At the ML-r2SCAN with HSE06 band edges level, Se<sub>Sn</sub> in gallium tin selenide Ga<sub>4</sub>SnSe<sub>7</sub> [Pc, #7] (remark: further charges may be stable) shows a transition level above valence band (+1/0) of 0.36 eV.

At the ML-r2SCAN with HSE06 band edges level, Sb<sub>Li</sub> in LiSbSe<sub>2</sub> [Cc, #9] (remark: further charges may be stable) shows a transition level above valence band (+1/0) of 1.20 eV.

According to ML-hybrid DFT (HSE06), Ta<sub>i</sub> in yttrium tantalum oxide YTaO<sub>4</sub> [P2/c, #13] (remark: further charges may be stable) has a transition level above valence band (+1/0) of 4.43 eV.

At the ML-r2SCAN+rVV10 with HSE06 band edges level, Ir<sub>In</sub> in barium bismuth indium sulfide Ba<sub>2</sub>BiInS<sub>5</sub> [Cmc2<sub>1</sub>, #36] (remark: further charges may be stable) shows a transition level above valence band (+1/0) of 0.71 eV.

At the ML-hybrid DFT (HSE06) level, Si on Pu's site in Cs2Y2PuS6 [C2/m] (remark: further charges may be stable) shows a transition level above valence band (+1/0) of 0.90 eV.

At the ML-r2SCAN with HSE06 band edges level, Mo<sub>Nb</sub> in silver niobium oxide AgNb<sub>3</sub>O<sub>8</sub> [Ibam, #72] (remark: further charges may be stable) shows a transition level above valence band (+1/0) of 2.35 eV.

According to ML-r2SCAN with HSE06 band edges, Sm on Zn's site in MgZn2S3 [Imm2] (remark: further charges may be stable; 4f levels left out) has a transition level above valence band (+1/0) of 3.40 eV.

At the ML-r2SCAN+rVV10 with HSE06 band edges level, a vanadium dopant on a rhodium site in copper rhodium tin sulfide CuRhSnS<sub>4</sub> [P4<sub>1</sub>22, #91] (remark: further charges may be stable) shows a transition level above valence band (+1/0) of 0.41 eV.

At the ML-hybrid DFT (HSE06) level, Se<sub>Al</sub> in silver aluminum selenide AgAl<sub>5</sub>Se<sub>8</sub> [P1, #1] (remark: further charges may be stable) shows a transition level above valence band (+1/0) of 0.44 eV.

According to ML-hybrid DFT (HSE06), Si<sub>Fe</sub> in iron tantalum oxide Fe<sub>7</sub>Ta<sub>3</sub>O<sub>18</sub> [P312, #149] (remark: further charges may be stable) has a transition level above valence band (+1/0) of 3.10 eV.

At the ML-r2SCAN with HSE06 band edges level, N<sub>O</sub> in strontium niobium oxide Sr<sub>2</sub>Nb<sub>2</sub>O<sub>7</sub> [P1, #1] (remark: further charges may be stable) shows a transition level above valence band (+1/0) of 1.63 eV.

At the ML-DD-RSH-CAM level, Sn<sub>As</sub> in lithium lanthanum arsenide Li<sub>6</sub>LaAs<sub>3</sub> [R3m, #160] (remark: further charges may be stable) shows a transition level above valence band (+1/0) of 0.15 eV.